Surrogate-model predictions for known or invented materials.

ML-r2SCAN+rVV10 with HSE06 band edges predicts that the K₂PtCl₆(110)/Ge(110) heterointerface has a valence offset (film less substrate) of -2.27 eV.
ML-DFT-r2SCAN predicts that CoPd2RhAu2 (Pnnm) has a predicted band gap of 0.00 eV.
ML-DFT-r2SCAN predicts that the YMg₅Zr₅Ag₂Rh₃ (0001) surface (P6̄m2, hexagonal) has a surface energy of 1.22 J/m².
ML-DFT-HSE06 predicts that ZnFe(CS3)2 (P-1) has an electronic permittivity of 6.30.
ML-DFT-r2SCAN gives SrSi (Cmcm, orthorhombic) a resistivity at 300 K of 41.1 μΩ cm.
ML-HSE06+SOC predicts that the junction between GaAs₁₋ₓPₓ (x = 0.8125) and AlₓGa₁₋ₓP (x = 0.0625) on GaP(110) (remark: this method failed a lab check) has a hole barrier from the first layer into the second of 0.20 eV.
ML-DFT-r2SCAN predicts that NiRu3 (P1) has a resistivity at 300 K of 34.6 μΩ cm.
ML-r2SCAN+U predicts that Mn2TiO5 (Pnma) (remark: without LO-TO splitting) has a highest zone-center phonon frequency of 833 cm⁻¹.
ML-DFT-r2SCAN predicts that Au₅Th₃Ge₆ (R3, rhombohedral) has a bulk modulus of 107 GPa.
ML-r2SCAN+rVV10 with HSE06 band edges gives the interface between Ag(001) and Nb₂O₅(100) an electron barrier of 0.27 eV.
ML-r2SCAN+rVV10 with HSE06 band edges gives the interface between Tl(0001) and Si-terminated La₂SiO₅(010) an electron barrier of 2.01 eV.
ML-r2SCAN+rVV10 with HSE06 band edges gives NbPd₃(001) on NbBO₄(110) (remark: this method failed a lab check) an electron barrier of 0.49 eV.
ML-r2SCAN+rVV10 predicts that the Mg₂In₃ (101̄0) surface (P3̄m1, trigonal) has a work function of 3.94 eV.
ML-DFT-r2SCAN gives the LaRu₂/ZnO(0001) contact an interface energy of -4.53 J/m².
ML-r2SCAN+rVV10 with HSE06 band edges gives a Va(In) center in Ca₃In₂Te₄ (P3̄m1, trigonal) (Δμ at the growth limit of lowest defect ΔH_f) (remark: further charges may be stable) a formation energy with Fermi level in mid gap of -0.57 eV.
ML-DFT-HSE06 gives K₂BaPd₂Au₂ (C2/m, monoclinic) a predicted band gap of 0.00 eV.
ML-r2SCAN+U predicts that the (100) surface of Mg2Ta3VO12 (P21) (from the bulk band edges) has an ionization potential of 8.06 eV.
an ML model of a learned potential gives amorphous Si6Ge4S90 a density of 1.96 g/cm³.
ML-r2SCAN+rVV10 predicts that the interface between Co(0001) and ThO₂(110) (remark: this method failed a lab check) has a work of separation of 1.20 J/m².
ML-r2SCAN+rVV10 predicts that InTeBr (2L) (remark: this method failed a lab check) has a work of separation of 0.203 J/m².
ML-HSE06 on a learned potential's paths predicts that vacancy-mediated radium self-diffusion in Ra₇CoSi₈O₂₄ (P2₁/c, monoclinic) (ion charge: 2, path: the easiest) has a migration barrier of 1.38 eV.
ML-DFT-r2SCAN gives BaZnSb₂ (P4/nmm, tetragonal) a shear modulus of 23.0 GPa.
ML-HSE06+SOC predicts that the junction between In₀.₅₆₂₅Al₀.₁₈₇₅Ga₀.₂₅As₀.₆₂₅P₀.₃₇₅ and ZnₓMg₁₋ₓSe (x = 0.875) on InP(001) (remark: this method failed a lab check) has an electron barrier from the first layer into the second of 0.29 eV.
ML-r2SCAN on a learned potential's paths predicts that Lu migration by the vacancy mechanism in Lu6Pb4O17 (P2/c) (charge: 3, path: the easiest) has a migration barrier of 2.27 eV.
ML-r2SCAN+rVV10 predicts that the interface between Re(0001) and TiAl-terminated Ti₃AlC(001) (remark: this method failed a lab check) has a work of separation of 3.97 J/m².
ML-r2SCAN with HSE06 band edges gives a Cl(O) center in BaLu₂O₄ (Pnma, orthorhombic) (Δμ at the growth limit of lowest defect ΔH_f) (remark: further charges may be stable) a formation energy with Fermi level in mid gap of 1.01 eV.
ML-r2SCAN+rVV10 predicts that Ag₂ZrTe₃ (C2/m, monoclinic) has a shear modulus of 17.0 GPa.
ML-DFT-r2SCAN predicts that Zn₃As₂S₆ (I4̄3m, cubic) has a shear modulus of 19.7 GPa.
ML-r2SCAN with HSE06 band edges predicts that a Seᵢ center in Ta₂Ni₃Se₈ (Pbam, orthorhombic) (Δμ at the growth limit of lowest defect ΔH_f) (remark: further charges may be stable) has a formation energy with Fermi level in mid gap of 1.33 eV.
an ML model of a dielectric-dependent hybrid+SOC predicts that the junction between SrZrO₃ and PbSnO₃ on SrTiO₃(001) (remark: this method failed a lab check) has a hole barrier from the first layer into the second of -0.94 eV.
ML-DFT-r2SCAN predicts that Sr₃ZnO₄ (Pca2₁, orthorhombic) has a bulk modulus of 86 GPa.
ML-r2SCAN+rVV10 with HSE06 band edges gives an Er(Li) center in Li₃SrGaSe₄ (Pca2₁, orthorhombic) (remark: further charges may be stable; 4f levels left out) a transition level above valence band (+1/0) of 2.65 eV.